Predictions of a model fitted to DFT for known or invented materials

ML-DFT (r2SCAN) gives Y₄Zn₃ in I4̄3d a N(E_F) of 0.7 per eV per atom.

ML-DFT (r2SCAN) predicts that Sc₇Al₁₃ in P4/mmm has a N(E_F) of 0.44 per eV per atom.

ML-DFT (r2SCAN) gives Li₃Pd₄Ge₂Si₂ in Immm a N(E_F) of 0.27 per eV per atom.

ML-r²SCAN+rVV10 predicts that GeBTe2 in P6/mmm has a N(E_F) of 0.28 per eV per atom.

ML-DFT (r2SCAN) predicts that ULi₄Rh in F4̄3m has a N(E_F) of 0.41 per eV per atom.

ML-DFT (r2SCAN) gives Pt2Pd3Al in Cmmm a N(E_F) of 0.8 per eV per atom.

ML-DFT (r2SCAN) gives Y10Hf3Ru5Pt3 in P3m1 a N(E_F) of 0.53 per eV per atom.

ML-DFT (r2SCAN) gives Mg₃Cu₃Al₂ in R3m a N(E_F) of 0.24 per eV per atom.

ML-DFT (r2SCAN) predicts that Fe₆₄SnSi₆₃ in Pm3̄m has a N(E_F) of 0.10 per eV per atom.

ML-DFT (r2SCAN) predicts that Ba15Tm22Lu11 in P4mm has a N(E_F) of 0.8 per eV per atom.

ML-r²SCAN+rVV10 gives Sc₂Zr₃Ge₄ in P2₁/c a N(E_F) of 0.6 per eV per atom.

ML-DFT (r2SCAN) gives La₅Ag₃ in P4/mmm a N(E_F) of 0.9 per eV per atom.

ML-DFT (r2SCAN) predicts that MgIn4Sn in R-3m has a N(E_F) of 0.41 per eV per atom.

ML-DFT (r2SCAN) predicts that Sr3Li2Ag3Pd8F33 in P2/m has a N(E_F) of 0.14 per eV per atom.

ML-DFT (r2SCAN) predicts that LiMg₇Hf₈Pb₈ in P4mm has a N(E_F) of 0.35 per eV per atom.

ML-DFT (r2SCAN) predicts that NaTlRh₂ in P4/mmm has a N(E_F) of 0.7 per eV per atom.